Estimates from a network trained on simulations for known or invented materials (not first-principles results)

[an ML model of a dielectric-dependent hybrid + SOC] β-Ga2O3/β-Ga0.5Al1.5O3 heterojunction on a (001) β-Al1.5In0.5O3 substrate (remark: this method failed a lab check): electron barrier from β-Ga2O3 into β-Al1.5Ga0.5O3 = 1.28 eV